Surrogate-model predictions

Be2SrN2 [P-3m1] by ML-r2SCAN => Debye temperature TD 751 K